Crystal; Symmetry; System; Method; Remark; Result
Ga₆Al₂Hf₁₂TbGe₃; #47; -; ML-r2SCAN meta-GGA; -; intraband plasma frequency 3.0 eV
ML GaTe/Td-MoTe₂; -; -; ML-r²SCAN+rVV10; -; Wad (unrelaxed) 0.2 J/m2
face-centered cubic gold; -; magnesium dissolved at low concentration; ML-r2SCAN meta-GGA; -; solution energy E_sol (elemental solute reference) -1.6 eV
FrVO3; Pbcm; (100) surface; ML-r2SCAN meta-GGA; -; IP 6.0 eV
LaSiMoN₃F₂; #28; -; ML-r2SCAN meta-GGA; -; εs 19
glassy Ge₀.₁₅As₀.₅P₀.₁₁Se₀.₂₄; -; -; ML-r²SCAN+rVV10; a learned potential made the glass; formation energy 0.0 eV per atom
Al₂Cs; #194; -; ML-r²SCAN+rVV10; -; G-modulus 16 GPa
Y₂C (0001)/ZnSe (110); -; -; ML-r²SCAN+rVV10 with HSE06 band edges; this method failed a lab check; Schottky barrier to the conduction band 0.2 eV
CaAs₂O₆; #162; (0001) face; ML-r2SCAN meta-GGA; -; IP 4.8 eV
glassy Ca₀.₀₅Ge₀.₀₇Te₀.₆₉S₀.₁₉; -; -; ML-r²SCAN+rVV10; a learned potential made the glass; formation energy 0.0 eV per atom
FeHoC₂; #38; -; ML-r2SCAN meta-GGA; without LO-TO splitting; ω_max(Γ) 1358 1/cm
PtCoO₂ (01−12) covered by W (110); -; -; ML-r²SCAN+rVV10; this method failed a lab check; work of separation W_sep 3.7 J/m2